According to ML-r2SCAN+rVV10, the (01-12) surface of Eu4Y17Pd3Pb6 (P-3m1) has a workfunction of 3.28 eV. At the ML-r²SCAN level, a-Si–Hf–O–N (30.8 at.% Si, 4.6 at.% Hf, 52.3 at.% O and 12.3 at.% N) (remark: a learned potential made the glass) shows a static relative permittivity of 5.78. At the ML model of the study of adsorption in HSE06+D4 (starting from r2SCAN's structures) level, the (111) surface of LaGdCu2O2S2 (P4mm) shows a ΔE_ads of H (HSE06-D4) of 0.51 eV. According to ML-r2SCAN with HSE06 band edges, TaC on SiGe(001) (remark: this method failed a lab check) has an n-type SBH of 0.66 eV.